Surrogate-model predictions for materials that may not exist (not first-principles results)

crystal  symmetry  case  functional  ΔE for site exchange of a nearby atom pair [eV]
In4NiSc  Cmcm  In–Ni antisite pair, charge: 0  ML-DFT-r2SCAN  1.58
Ca2AgZn3  Fmmm  Ca and Zn on each other's sites, charge: 0  ML-DFT-r2SCAN  1.62
RhFeTiSi  F-43m  Ti–Rh antisite pair, charge: 0  ML-DFT-r2SCAN  1.28
V2Bi2RaO9  I4/mmm  Bi–Ra antisite pair, charge: 0  ML-DFT-r2SCAN  0.98
AlHgAu2Se4  I-42m  Au–Hg antisite pair, charge: 0  ML-r2SCAN+rVV10  0.11
InMn  P4/mmm  In–Mn antisite pair, charge: 0  ML-DFT-r2SCAN  0.90
PrRh2Sn4  Pnma  Pr and Rh on each other's sites, charge: 0  ML-DFT-r2SCAN  3.43
ZnCdTe2  R3m  Cd–Zn antisite pair, charge: 0  ML-r2SCAN+rVV10  -0.11
Au2Ag2NiTi2Hf  I4  Ni–Hf antisite pair, charge: 0  ML-DFT-r2SCAN  1.72
SmK3Sb2O6  P-3m1  K–Sb antisite pair, charge: 0  ML-DFT-r2SCAN  2.83
Cu9Si  Cmmm  Cu–Si antisite pair, charge: 0  ML-DFT-r2SCAN  -0.06
PdW2  P63/mmc  W and Pd on each other's sites, charge: 0  ML-DFT-r2SCAN  1.43